{"compound": "Mn4CdCuO8", "space_group": "P1", "method": "ML-r2SCAN+U", "longitudinal speed of sound [km s⁻¹]": 6.18}